Neural-network predictions.

[ML-HSE] RbY₃H₄F₆ (Fm3̄m): estimated electronic band gap = 4.62 eV
[ML-HSE] ordered LiNbSe₀.₅S₁.₅ (P3m1): estimated electronic band gap = 1.04 eV
[ML-HSE] Cs₂Ce₂HfTl₄S₉ (P2₁/m): estimated electronic band gap = 1.41 eV
[ML-HSE] CaSb2Te4 (C2/m): estimated electronic band gap = 1.04 eV
[ML-HSE] PdTeO₃ (P2₁/m): estimated electronic band gap = 2.37 eV
[ML-HSE] PuBeZnCdH₈ (R3̄m): estimated electronic band gap = 0.07 eV
[ML-DD-r2SCANH with spin-orbit coupling] RbSiAs₃Se₉ (P312): estimated electronic band gap = 2.43 eV
[ML-HSE] SrReO3 (Pm-3m): estimated electronic band gap = 2.30 eV
[ML-HSE] Nb₂Ir₂InSb (I4̄2d): estimated electronic band gap = 0.97 eV
[ML-HSE] HfTaMo₂C₄ (R3̄m): estimated electronic band gap = 0.00 eV
[ML-HSE] Sr₂CaRuO₆ (C2/m): estimated electronic band gap = 0.37 eV
[ML-HSE] Ba₈BiIn₇F₄₀ (P1̄): estimated electronic band gap = 6.28 eV
[ML-HSE] Fr₃VOF₅ (I4mm): estimated electronic band gap = 4.12 eV
[ML-HSE] Cs₆BaCl₈ (Fm3̄m): estimated electronic band gap = 6.26 eV
[ML-HSE] HfO(SeO₃) (Pnma): estimated electronic band gap = 5.53 eV
[ML-HSE] Rb36InBr39 (Pmm2): estimated electronic band gap = 3.97 eV